Surrogate-model predictions for materials that may not exist (not first-principles results):

When Rh5Zn2InB2 (P4/mbm) is calculated with ML-r2SCAN meta-GGA, the plasma frequency is 4.05 eV.
We ran ML-r2SCAN+rVV10 on MnV3MoO11 (P2/c) and found that its bulk modulus is 65 GPa.
We ran ML-DFT (PBEsol) on the (105) facet of Sr2RhSn8 (P4/mmm, no. 123) and found that its work function is 3.73 eV.
When MnGeIn (P-1) is calculated with ML-r2SCAN, from the Fermi surface, the mean plasma frequency is 3.31 eV.
When LiF(100) on top of Cu2O(110) is calculated with ML-r2SCAN+rVV10 with HSE06 band edges, the valence offset (film less substrate) is -5.18 eV.
When the (0001) surface of Sc7Hf8N16 (P-3m1) is calculated with ML-r2SCAN meta-GGA, the work function is 6.21 eV.
We ran ML-r2SCAN meta-GGA on amorphous AlHfOxNy (Al:Hf = 71:29, O:N = 68:32) (remark: a learned potential made the glass) and found that its static dielectric constant is 13.0.
When CaCuHf2O6 (C2/c, no. 15) is calculated with ML-HSE06 hybrid DFT, the electronic permittivity is 3.84.
We ran ML-r2SCAN+rVV10 on the (101) facet of Rb2PdI4 (P4/mmm, no. 123) and found that its surface energy is 0.20 J/m2.
When Cu3NbS4(100) on top of Ba3P14(10-1) is calculated with ML-r2SCAN+rVV10 with HSE06 band edges, the valence offset (film less substrate) is -0.05 eV.
We ran ML-r2SCAN on a learned potential's paths on O vacancy diffusion in NaNpSbO6 (P312, no. 149) (ion charge: -2, path: the easiest) and found that its migration barrier is 0.88 eV.
When the (011) facet of Ti2GeO6 (Ibam, no. 72) is calculated with ML-r2SCAN meta-GGA, the ionization potential is 8.20 eV.
When a neutral Te vacancy in SrCuTe2 (Cmcm) (Te-rich) is calculated with ML-r2SCAN meta-GGA, the formation energy is 1.07 eV.
We ran ML-r2SCAN meta-GGA on the (01-12) facet of AlGaMoN4 (R-3, no. 148) (from the bulk band edges) and found that its ionization potential is 5.84 eV.
When Na(110) on top of ZnWO4(010) is calculated with ML-r2SCAN+rVV10 with HSE06 band edges, the electron barrier is 0.22 eV.
We ran ML-r2SCAN meta-GGA on ZrNi5Ge (Pmma, no. 51) and found that its estimated band gap is 0.00 eV.